Machine-learning estimates, not calculations

formula	space group	case	functional	result
cubic diamond (C)	-	K–Ge defect pair (K$_\text{i}$–Ge$_\text{C}$)	ML-HSE06	binding energy of the complex for Ge$_\text{C}^{0}$ + K$_\text{i}^{+}$ + 2 e⁻ → (Ge$_\text{C}$-K$_\text{i}$)$^{-}$ (isolated defects minus complex) -0.1 eV
bixbyite In2O3	Ia-3	Na on In's site next to Zr on In's site	ML-HSE06	binding energy of the complex for Na$_\text{In}^{-}$ + Zr$_\text{In}^{+}$ → (Na$_\text{In}$-Zr$_\text{In}$)$^{0}$ (isolated defects minus complex) 0.7 eV
monoclinic HfO2	P21/c	Ba on Hf's site next to C on Hf's site	surrogate HSE06	binding energy of the complex for Ba$_\text{Hf}^{0}$ + C$_\text{Hf}^{0}$ → (Ba$_\text{Hf}$-C$_\text{Hf}$)$^{0}$ (isolated defects minus complex) 2.4 eV
4H-SiC	-	N–Pt defect pair (N$_\text{i}$–Pt$_\text{C}$)	estimated HSE06	binding energy of the complex for Pt$_\text{C}^{+}$ + N$_\text{i}^{0}$ → (Pt$_\text{C}$-N$_\text{i}$)$^{+}$ (isolated defects minus complex) 1.79 eV
Ge	-	Li–Cu defect pair (Li$_\text{i}$–Cu$_\text{i}$)	estimated HSE06	binding energy of the complex for Fermi level at the valence band maximum (isolated defects minus complex) -0.13 eV
Si$_{2}$N$_{2}$O	#36	vacancy–Cl defect pair (V$_\text{N}$–Cl$_\text{O}$)	ML-estimated HSE06	binding energy of the complex for Fermi level at the valence band maximum (isolated defects minus complex) -1.16 eV
GaAs	-	Cr–Cr defect pair (Cr$_\text{i}$–Cr$_\text{i}$)	ML-predicted HSE06	binding energy of the complex for neutral defects (isolated defects minus complex) 0.84 eV
anatase (TiO$_{2}$)	-	Be–N defect pair (Be$_\text{i}$–N$_\text{O}$)	surrogate HSE06	binding energy of the complex for Fermi level at the conduction band minimum (isolated defects minus complex) 0.44 eV
α-Al$_{2}$O$_{3}$	-	Na–Hf defect pair (Na$_\text{i}$–Hf$_\text{Al}$)	estimated HSE06	binding energy of the complex for Hf$_\text{Al}^{-}$ + Na$_\text{i}^{+}$ → (Hf$_\text{Al}$-Na$_\text{i}$)$^{0}$ (isolated defects minus complex) 1.59 eV
zincblende Si$_{0.5}$Ge$_{0.5}$	#216	Zn–C defect pair (Zn$_\text{Ge}$–C$_\text{Si}$), ordered alloy	surrogate HSE06	binding energy of the complex for C$_\text{Si}^{0}$ + Zn$_\text{Ge}^{2-}$ → (C$_\text{Si}$-Zn$_\text{Ge}$)$^{2-}$ (isolated defects minus complex) 0.3 eV
AlN	-	Ti–Fe defect pair (Ti$_\text{Al}$–Fe$_\text{Al}$)	ML-predicted HSE06	binding energy of the complex for Fe$_\text{Al}^{-}$ + Ti$_\text{Al}^{+}$ → (Fe$_\text{Al}$-Ti$_\text{Al}$)$^{0}$ (isolated defects minus complex) 0.85 eV
beta-Ga$_{2}$O$_{3}$	-	F–Nb defect pair (F$_\text{i}$–Nb$_\text{Ga}$)	ML-estimated HSE06	binding energy of the complex for Fermi level at the conduction band minimum (isolated defects minus complex) 0.48 eV